Estimated by a model fitted to DFT

1. PdAs$_{2}$(100)/Xe(110) junction: estimated r2SCAN+rVV10 (remark: this method failed a lab check: work of separation) work of separation W$_{sep}$ 0.16 J/m^2
2. Im-3m W(110) on P212121 ZnO2H2(001): estimated r2SCAN+rVV10 (remark: this method failed a lab check: work of separation) work of separation W$_{sep}$ 1.85 J/m^2
3. P-31c Ti6O(0001) on P-3m1 ZrS2(0001): estimated r2SCAN+rVV10 (remark: this method failed a lab check: work of separation) work of separation W$_{sep}$ 2.78 J/m^2
4. CoPt(101)/PdCu$_{3}$(111) junction: estimated r2SCAN+rVV10 work of separation W$_{sep}$ 3.83 J/m^2
5. Mo$_{2}$C(010)/NdCd(111) junction: estimated r2SCAN+rVV10 work of separation W$_{sep}$ 3.44 J/m^2
6. hexagonal Co(0001)/Rb$_{2}$S$_{3}$(110) junction: estimated r2SCAN+rVV10 (remark: this method failed a lab check: work of separation) work of separation W$_{sep}$ 1.03 J/m^2
7. Ti$_{9}$Se$_{2}$(010)/hexagonal Co(10-11) junction: estimated r2SCAN+rVV10 work of separation W$_{sep}$ 3.29 J/m^2
8. BaPd(010)/W$_{5}$Si$_{3}$(110) junction: estimated r2SCAN+rVV10 work of separation W$_{sep}$ 1.74 J/m^2
9. VNi$_{3}$(101)/V$_{5}$Si$_{3}$(110) junction: estimated r2SCAN+rVV10 work of separation W$_{sep}$ 5.05 J/m^2
10. Cr$_{3}$C(011)/LiBr(100) junction: estimated r2SCAN+rVV10 (remark: this method failed a lab check: work of separation) work of separation W$_{sep}$ 0.61 J/m^2
11. YAg(111)/ThRh$_{3}$(111) junction: estimated r2SCAN+rVV10 work of separation W$_{sep}$ 2.9 J/m^2
12. Au(100)/Rh(100) junction: estimated r2SCAN+rVV10 work of separation W$_{sep}$ 3.53 J/m^2
13. Nb$_{3}$B$_{4}$(101)/SnS$_{2}$(0001) junction: estimated r2SCAN+rVV10 (remark: this method failed a lab check: work of separation) work of separation W$_{sep}$ 2.29 J/m^2
14. Co$_{2}$Si(100)/cubic LaAlO$_{3}$(110) junction: estimated r2SCAN+rVV10 (remark: this method failed a lab check: work of separation) work of separation W$_{sep}$ 1.8 J/m^2
15. Mo$_{5}$Si$_{3}$(100)/FeNi$_{3}$(100) junction: estimated r2SCAN+rVV10 work of separation W$_{sep}$ 5.16 J/m^2
16. P63/mmc Ti2GaC(0001) on I4/mcm Zr2Ni(101): estimated r2SCAN+rVV10 work of separation W$_{sep}$ 3.7 J/m^2